Output of a DFT surrogate for known or invented materials (not calculations):

Task: estimate the ML-DFT-r2SCAN result for Ta4AlV12Ga (Cm).
Answer: absorptive part of the interband relative permittivity at 5 eV 11.5

Task: estimate the ML-r2SCAN+rVV10 result for SrCu4Fe3 (P4/mmm).
Answer: absorptive part of the interband relative permittivity at 5 eV 5.02

Q: What does ML-DFT-r2SCAN give for Ti2GaFe3Sn5Ir (P3m1)?
A: The absorptive part of the interband relative permittivity at 5 eV is 10.5.

Q: What does ML-DFT-r2SCAN give for PdAu4Ag (P-4m2)?
A: The absorptive part of the interband relative permittivity at 5 eV is 4.67.

Q: What does ML-DFT-r2SCAN give for HfCoRhGe (F-43m)?
A: The absorptive part of the interband relative permittivity at 5 eV is 16.0.

Q: What does ML-DFT-r2SCAN give for ScCa2Al6 (Pm-3m)?
A: The absorptive part of the interband relative permittivity at 5 eV is 5.63.

Task: estimate the ML-DFT-r2SCAN result for Hf3Pt12Ge (P4/mmm).
Answer: absorptive part of the interband relative permittivity at 5 eV 10.8

Task: estimate the ML-DFT-r2SCAN result for Zr2Pd6AlB (P4/nmm).
Answer: absorptive part of the interband relative permittivity at 5 eV 8.5